Surrogate-model predictions

With surrogate HSE06, we obtain for a Sc_Si substitution next to a chlorine atom at an interstitial site in 4H-SiC (remark: shallow levels aren't counted) a transition level above valence band (0/-2) of 2.81 eV.
Calculations on a vacancy on the Hf sublattice directly beside a single Cu atom replacing Hf in polar orthorhombic HfO2 with estimated HSE06 (remark: shallow levels aren't counted) yield a (-3/-5) level measured from the valence band maximum of 2.33 eV.
With ML-estimated HSE06, we obtain for F on O's site next to Ta on Al's site in θ-Al2O3 in C2/m (remark: shallow levels aren't counted) a transition level below conduction band (+3/+2) of 3.15 eV.